Neural-network predictions for real and hypothetical materials (not calculations):

When the interface between AgZn and AlN(000-1) is calculated with ML-r2SCAN with HSE06 band edges (remark: this method failed a lab check), the n-type Schottky barrier height is 3.55 eV.
We ran ML-r2SCAN with HSE06 band edges on the interface between Na and c-BN(001) (remark: this method failed a lab check) and found that its n-type Schottky barrier height is 2.59 eV.
We ran ML-r2SCAN with HSE06 band edges on the interface between CaAl2 and AlN(10-10) (remark: this method failed a lab check) and found that its n-type Schottky barrier height is 2.42 eV.
We ran ML-r2SCAN with HSE06 band edges on the interface between Nb3Ga and GaN(000-1) (remark: this method failed a lab check) and found that its n-type Schottky barrier height is 0.78 eV.
When the interface between MoIr and In2AsP(001) is calculated with ML-r2SCAN with HSE06 band edges (remark: this method failed a lab check), the n-type Schottky barrier height is 0.02 eV.
We ran ML-r2SCAN with HSE06 band edges on the interface between K and Ga2AsP(001) (remark: this method failed a lab check) and found that its n-type Schottky barrier height is 1.18 eV.
We ran ML-r2SCAN with HSE06 band edges on W2B on AlSb(001) (remark: this method failed a lab check) and found that its n-type Schottky barrier height is 0.93 eV.
When Ta2AlC on 3C-SiC(110) is calculated with ML-r2SCAN with HSE06 band edges (remark: this method failed a lab check), the n-type Schottky barrier height is 0.36 eV.
We ran ML-r2SCAN with HSE06 band edges on the interface between ZrGa2 and O-terminated diamond(110) (remark: this method failed a lab check) and found that its n-type Schottky barrier height is 3.62 eV.
When the interface between Ni5Ga3 and 6H-SiC(000-1) is calculated with ML-r2SCAN with HSE06 band edges (remark: this method failed a lab check), the n-type Schottky barrier height is 1.02 eV.
We ran ML-r2SCAN with HSE06 band edges on the interface between Nb2AlC and InAlAs2(001) (remark: this method failed a lab check) and found that its n-type Schottky barrier height is 0.39 eV.
When the interface between HfRh3 and 4H-SiC(0001) is calculated with ML-r2SCAN with HSE06 band edges (remark: this method failed a lab check), the n-type Schottky barrier height is 1.44 eV.